Output of a DFT surrogate for possibly hypothetical materials:

Calculations on the (100) surface of Y3GaN (Pm-3m) with ML-r2SCAN yield a γ_surf of 1.12 J/m². Calculations on an Al0.6875Ga0.3125As0.5P0.5/In0.125Al0.625Ga0.25P heterostructure (substrate: InP(110)) with ML-HSE06 + spin-orbit coupling (remark: this method failed a lab check) yield a ΔE_v (Al0.6875Ga0.3125As0.5P0.5 relative to In0.125Al0.625Ga0.25P) of 0.15 eV.